Learned estimates of DFT results for materials that may not exist (not calculations):

When Ni2MnSbO6 [P1] is calculated with ML-r2SCAN+U (remark: without LO-TO splitting), the highest zone-center phonon frequency is 683 cm⁻¹.

When tetragonal HfO2 (100)/tetragonal BiOF (001) is calculated with ML-r2SCAN+rVV10 with HSE06 band edges, the valence offset (film less substrate) is 0.83 eV.

We ran ML-r²SCAN on Sr2YSbO6 [P21/c] and found that its electronic permittivity by r2SCAN is 3.72.

We ran ML-r2SCAN+rVV10 on cubic Pd (111) deposited on cubic Ca4Al6O13 (100) (remark: this method failed a lab check) and found that its work of separation is 0.85 J/m².